Surrogate-model predictions

Formula  Functional  Remark  Result
Pt(111) coating on Al-terminated V2AlC(0001) (211 MAX type)  surrogate r²SCAN+rVV10  this method has passed no lab check, and failed one on pairs that react  work of interfacial separation per unit area 5.12 J/m²
cubic CoAl(110)/fluorite-type PtIn2(111) interface  surrogate r²SCAN+rVV10  -  interface separation energy 2.21 J/m²
L12 VIr3(111)/tetragonal Hf2Si(001) interface  surrogate r²SCAN+rVV10  -  interface separation energy 5.18 J/m²
monoclinic HgCdO2(010)/cubic PbSe(100) interface  surrogate r²SCAN+rVV10  -  interface separation energy 0.79 J/m²